Neural-network predictions for materials that may not exist (not first-principles results).

ML-r2SCAN+D3 gives amorphous Ge34Te55Se11 (remark: a learned potential made the glass) a predicted E$_g$ (without band tails) of 0.97 eV.

ML-r2SCAN+rVV10 gives C5H4BrClAuN (P21/c) a hole effective mass m$_p$* of 3.3 mₑ.

ML-r2SCAN+rVV10 gives orthorhombic Ti$_6$Ge$_5$(011) covered by hexagonal GaS(0001) (remark: this method failed a lab check) an ideal work of separation of 0.78 J/m².

ML-r2SCAN+rVV10 predicts that C2/m Al2O3(100) on P3121 AlAsO4(01-12) (remark: this method failed a lab check) has an ideal work of separation of 1.17 J/m².

ML-r²SCAN predicts that intermetallic Cr$_4$AuAl (P4/mmm) has a bulk modulus of 118 GPa.

ML-HSE06 + spin-orbit coupling gives the GaSb/CdS$_{0.4375}$Se$_{0.5625}$ interface (substrate: InP(001)) (remark: this method failed a lab check) an electron barrier from the first layer into the second layer of -0.87 eV.

ML-HSE06 gives the potassium actinium tin oxide KAcSnO$_4$ (I4mm) an electronic contribution to the dielectric constant of 3.62.

an ML model of a dielectric-dependent hybrid + spin-orbit coupling predicts that the KTaO$_3$/BiGaO$_3$ interface (substrate: PrScO$_3$(001)) (remark: this method failed a lab check) has a hole barrier from the first layer into the second layer of -0.81 eV.

ML-r2SCAN+rVV10 predicts that the (01-18) facet of aleksite (PbBi$_2$Te$_2$S$_2$) has a VBM depth below vacuum of 5.01 eV.

ML-r²SCAN predicts that intermetallic Lu$_2$Pd$_2$Al (Fdd2) (remark: without LO-TO splitting) has a top zone-centre optical mode of 287 1/cm.

ML-HSE06 predicts that C4H3O2N2I (P21) has an E$_{form}$ of -0.13 eV atom⁻¹.

ML-r²SCAN predicts that ZnAl$_2$Se$_3$S (P-31m) has a hole effective mass m$_p$* of 1.27 mₑ.

ML-r2SCAN+rVV10 gives trigonal MgI$_2$(0001) covered by tetragonal SrNb$_4$O$_6$(001) (remark: this method failed a lab check) an ideal work of separation of 0.38 J/m².

ML-r2SCAN, averaged at 300 K, over all directions predicts that CaMgSn$_4$W$_2$O$_{12}$ (R-3m) has an average hole effective mass of 2.11 mₑ.

ML-r2SCAN+rVV10 with HSE06 band edges predicts that Fm-3m Li2S(110) on P63/mmc InSe(0001) has a hole barrier from the film into the substrate of -0.24 eV.

ML-HSE06 gives the scandium tin oxide Sc$_2$SnO (P6$_3$/mmc) a predicted band-gap energy of 0.00 eV.